face-centered cubic Al(100)/high-temperature hexagonal BaAl2O4(0001) stack by ML-r2SCAN+rVV10 → shortest interfacial contact distance 1.86 Å